In place of calculations or measurements, all entries below give a machine-learned model's estimate of what the named method would yield. Some random noise has been added.

If ML-predicted HSE is used for the Ga$_{\mathrm{Ge}}$-H$_{\mathrm{Si}}$ associate in zinc-blende Si$_{0.5}$Ge$_{0.5}$ (an ordered alloy), the resulting E$_{bind}$ for neutral pair from neutral constituents (> 0 is attractive) is 1.2 eV.
The ML-predicted r²SCAN value of the relaxed film-substrate work of separation for the interface between Mg(0001) and LaB6(111) (calcium hexaboride structure) containing fluorine at 1.15 monolayer coverage (remark: not checked against measurements) is about 0.6 J/m^2.
We report the ML-predicted HSE pair binding energy (> 0 is attractive) for neutral defects for B on Si's site next to C on Ge's site in zinc-blende SiGe (F-43m, an ordered alloy) as -0.5 eV.
Our ML-predicted HSE estimate of the complex binding energy (> 0 is attractive) for neutral defects for the Pd(Al)–V(Al) pair in alpha-Al2O3 (R-3c) is 2.20 eV.
System: a vacancy of O next to interstitial Cl in tetragonal SrTiO3 (I4/mcm); functional: ML-predicted HSE; association energy (energy released on pairing) for neutral pair from neutral constituents: 6.71 eV.
Entry for the complex formed by a Nb substitutional and an Ag substitutional in diamond-cubic germanium (Fd3̄m, No. 227): ML-predicted HSE binding energy of the complex for neutral pair from neutral constituents (energy cost of separating the pair) = 1.6 eV.
Next is the Pd(111)/Ta2O5(100) (B-type pentoxide structure) interface after the addition of 6.6e14 nitrogen atoms per square centimetre (remark: not checked against measurements), where ML-predicted r²SCAN puts the relaxed separation work at 0.1 J/m^2.
For the E$_b$ for neutral defects (isolated defects minus complex) for the complex formed by a Ru dopant on an Al site and an Al interstitial in rhombohedral perovskite LaAlO$_3$, the ML-predicted HSE value is 4.4 eV.
The binding energy (positive if they attract) (between neutral defects) for the In<sub>Si</sub>-Sn<sub>Si</sub> associate in zinc-blende SiGe (atomically ordered alloy), according to ML-predicted HSE, is 0.51 eV.
The minimum segregation energy (interface minus semiconductor interior, at the most favourable site) that ML-predicted r²SCAN assigns to the Pd (fcc)/Si(111) heterointerface hosting lithium at an interstitial site (remark: an idealized interface) is -0.95 eV.
Using ML-predicted r²SCAN, we find that the best-site segregation energy (interface minus semiconductor interior) for an interstitial chromium atom at the LaSn3/Si(110) interface (remark: an idealized interface) is about -1.8 eV.
Going by ML-predicted r²SCAN, the minimum segregation energy (interface minus semiconductor interior, at the most favourable site) for the SrSi/Ge(100) heterointerface hosting aluminum on the Ge sublattice (remark: an idealized interface) should be -1.06 eV.
Within ML-predicted HSE, the binding energy (positive if they attract) (between neutral defects) for the Sc_i-Ni_Ge associate in zinc-blende Si0.5Ge0.5 (ordered mixed crystal) comes to 2.3 eV.
Checked the ML-predicted r2SCAN+rVV10 work of separation after relaxation for SiC(11-20) (4H structure) covered first with a sheet density of 5.6e14 nitrogen atoms per cm² and then with Ga(010) (remark: this method failed its lab check) and got about 3.0 J/m^2.
With exchange and correlation described by ML-predicted HSE, the total association energy (energy released when the vacancy and all dopants come together, all species neutral) for a complex of one vacancy and two Si and one In on adjoining lattice sites in diamond-cubic Ge (Fd-3m, cubic) is 1.55 eV.
Property: Eb for neutral defects (positive means attraction); system: a Bi atom occupying a F lattice site complexed with a vanadium atom occupying a Ca lattice site in cubic calcium fluoride; ML-predicted HSE value: about 5.6 eV.
The ML-predicted HSE prediction for the binding energy (positive if they attract) (between neutral defects) of substitutional Nb paired with substitutional Ba in diamond cubic Si (Fd-3m, No. 227) is about 3.8 eV.
Evaluating the complex binding energy for neutral pair from neutral constituents (> 0 is attractive) for a pair made of interstitial ruthenium and a bismuth dopant on a nitrogen site in c-BN with ML-predicted HSE gives 0.3 eV.
